# Approximate values from a learned model for known or invented materials (not calculations)

When the (111) surface of Nd3AlB (Pm-3m) is calculated with ML-r2SCAN meta-GGA, the surface energy σ is 0.9 J/m².

We ran ML-r2SCAN meta-GGA on BaPr2Ti3O10 (Cmcm) and found that its hole effective mass is 2.7 m_e.

We ran an ML model of a learned potential on amorphous Si<sub>19.2</sub>Al<sub>14.7</sub>Y<sub>3.8</sub>O<sub>54.9</sub>N<sub>7.5</sub> and found that its density is 2.9 g/cm³.

When a mercury self-interstitial (Hg<sub>i</sub>) in hexagonal mercury(II) oxide is calculated with ML-r2SCAN+rVV10 with HSE06 band edges (remark: further charges may be stable), the charge-state transition level (1+/0) referenced to the VBM is 1.9 eV.

We ran ML-r2SCAN meta-GGA on Ru3Sr on amorphous ZrO2 (remark: a learned potential made the glass) and found that its work per unit area to separate the interface without relaxation is 2.4 J/m².

When a single indium impurity atom in hexagonal elemental silver (P6<sub>3</sub>/mmc, no. 194) is calculated with ML-r2SCAN meta-GGA, the impurity solution energy relative to its pure element is -0.2 eV.

When orthorhombic magnesium iron boride MgFeB (Cmcm, no. 63) is calculated with ML-r2SCAN meta-GGA, the bulk modulus B<sub>0</sub> is 102 GPa.

When amorphous Si<sub>21.4</sub>B<sub>19.8</sub>O<sub>31.1</sub>N<sub>27.6</sub> is calculated with ML-r2SCAN meta-GGA (remark: a learned potential made the glass), the static dielectric constant is 5.0.

We ran ML-r2SCAN+rVV10 on Ni<sub>3</sub>B(010) on hexagonal GaN(0001)A, coincidence cell 3 (remark: this method failed a lab check) and found that its W<sub>sep</sub> is 3.9 J/m².

When lithium replacing magnesium (Li<sub>Mg</sub>) in monoclinic magnesium zinc telluride MgZn<sub>2</sub>Te<sub>3</sub> (Cc, no. 9) (in the growth that favours it most) is calculated with ML-r2SCAN+rVV10 with HSE06 band edges (remark: further charges may be stable), the formation energy ΔE<sub>f</sub> with the Fermi level at the center of the bandgap is -0.1 eV.

When amorphous Hf<sub>28.1</sub>Al<sub>8.5</sub>La<sub>1.9</sub>O<sub>40.6</sub>N<sub>20.9</sub> is calculated with ML-r2SCAN meta-GGA (remark: a learned potential made the glass), the static dielectric constant is 21.

When GaAs(111)B deposited on Si<sub>2</sub>N<sub>2</sub>O(100) is calculated with ML-r2SCAN+rVV10 with HSE06 band edges, the valence band lineup (film measured from the substrate) is 2.3 eV.

When the CuAu(101)/ZnF<sub>2</sub>(100) interface is calculated with ML-r2SCAN+rVV10 with HSE06 band edges, the electron injection barrier is 1.4 eV.

When AgBiSeS (P63mc) is calculated with ML-r2SCAN+rVV10, the shear modulus is 16 GPa.

We ran ML-r2SCAN+rVV10 on Ti<sub>5</sub>Al<sub>2</sub>C<sub>3</sub>(0001) on BAs(111)B (remark: this method failed a lab check) and found that its W<sub>sep</sub> is 3.9 J/m².

We ran ML-r2SCAN meta-GGA on tetragonal strontium titanium tin nitride Sr<sub>2</sub>TiSnN<sub>4</sub> (I-4, no. 82) and found that its hole effective mass is 1.6 m_e.

When monoclinic Mn<sub>3</sub>Cr<sub>2</sub>I<sub>6</sub>Br<sub>9</sub>N<sub>5</sub> (P2<sub>1</sub>/m, no. 11) is calculated with ML-HSE06 hybrid DFT, the estimated energy band gap is 0.0 eV.

When MgNb on amorphous Al2O3 is calculated with ML-r2SCAN meta-GGA (remark: a learned potential made the glass), the work per unit area to separate the interface without relaxation is 1.6 J/m².

When triclinic Ba<sub>15</sub>Sr<sub>4</sub>Zn<sub>6</sub>Cu<sub>8</sub>Au<sub>12</sub> (P1, no. 1) is calculated with ML-r2SCAN meta-GGA, the plasma frequency is 1.9 eV.

We ran ML-r2SCAN meta-GGA on BaLa on amorphous ZrO2 (remark: a learned potential made the glass) and found that its work per unit area to separate the interface without relaxation is 3.1 J/m².

When monoclinic Ag-Ti-Al compound Ag<sub>2</sub>TiAl (P2/m, no. 10) is calculated with ML-r2SCAN meta-GGA, the plasma frequency is 3.6 eV.

We ran ML-r2SCAN with HSE06 band edges on antimony replacing germanium (Sb<sub>Ge</sub>) in tetragonal ordered Ge<sub>0.25</sub>Si<sub>0.75</sub> (P-4m2, no. 115) (in the growth that favours it most) (remark: further charges may be stable) and found that its formation energy ΔE<sub>f</sub> with the Fermi level at the center of the bandgap is 0.6 eV.

When silver on the selenium site (Ag<sub>Se</sub>) in monoclinic silver magnesium gallium selenide AgMgGaSe<sub>3</sub> (Cm, no. 8) is calculated with ML-HSE06 hybrid DFT (remark: further charges may be stable), the charge-state transition level (0/1−) referenced to the VBM is 1.2 eV.

When orthorhombic La<sub>5</sub>SbSe<sub>4</sub> (Immm, no. 71) is calculated with ML-r2SCAN+rVV10, the shear modulus is 35 GPa.

When InGaAs<sub>2</sub>(001) covered by ZrGa is calculated with ML-r2SCAN meta-GGA, the interface energy per unit area is -0.1 J/m².

When the a-SiO<sub>2</sub>/a-HfO<sub>2</sub> interface with Ra–Th oxide interlayer (cation ratio 50:50) is calculated with ML-r2SCAN meta-GGA (remark: a learned potential made the glass; this method failed a lab check; the HfO2 is largely crystalline), the ΔV<sub>T</sub> is -0.79 V.

When a (100)-oriented surface of orthorhombic scandium vanadium germanide Sc<sub>2</sub>V<sub>3</sub>Ge<sub>4</sub> (Pnma, no. 62) is calculated with ML-r2SCAN meta-GGA, the workfunction is 3.8 eV.

When SrTi2Ba2 (I4/mmm) is calculated with ML-r2SCAN meta-GGA, the estimated energy band gap is 0.0 eV.

When tetragonal La<sub>15</sub>Y<sub>5</sub>AlSn<sub>8</sub>Rh<sub>3</sub> (I4/mcm, no. 140) is calculated with ML-r2SCAN meta-GGA, the E<sub>form</sub> is -0.8 eV atom⁻¹.

We ran ML-r2SCAN and r2SCAN+rVV10 on rhombohedral cesium cerium yttrium sulfide Cs<sub>4</sub>Ce<sub>3</sub>YS<sub>8</sub> (R-3m, no. 166) and found that its optical permittivity ε<sub>opt</sub> is 4.6.

When tetragonal Ca-La-Pd compound Ca<sub>4</sub>LaPd<sub>5</sub> (P4/mmm, no. 123) is calculated with ML-r2SCAN meta-GGA, the plasma frequency is 4.0 eV.

When the Al<sub>0.1875</sub>Ga<sub>0.8125</sub>As<sub>0.25</sub>Sb<sub>0.75</sub>/In<sub>0.5</sub>Al<sub>0.5</sub>As<sub>0.5</sub>Sb<sub>0.5</sub> heterojunction grown on In<sub>0.81</sub>Al<sub>0.19</sub>As(001) is calculated with ML-HSE06 + SOC (remark: this method failed a lab check), the conduction band lineup (second layer measured from the first layer) is 0.0 eV.